Machine-learning estimates

Fe4Pd3 intermetallic (space group P-1), (221) slab / ML-r2SCAN meta-GGA / r²SCAN ΔE_ads(O): -0.9 eV
Al5IrTe3O15 (001) (space group P-1) / an ML model of the study of adsorption in HSE06 (starting from r2SCAN's structures) / H adsorption energy (HSE06): 0.0 eV
MAX-phase Ti2GaN (0001) / ML-r2SCAN meta-GGA / CH3 adsorption energy (r2SCAN): -0.8 eV
lanthanum yttrium scandium carbide (LaY6Sc3C6) (space group P2_1/m), (100) slab / ML-RPBE / E_ads of OH (RPBE): -2.5 eV